Machine-learning estimates, not calculations

Ibam SiSe2(010) on R-3m CuAlO2(01-12)
functional: ML-predicted r²SCAN+rVV10
ideal work of separation (W_sep): 0.4 J/m2

NbB(001) on top of WP2(021)
functional: ML-predicted r²SCAN+rVV10
ideal work of separation (W_sep): 3.1 J/m2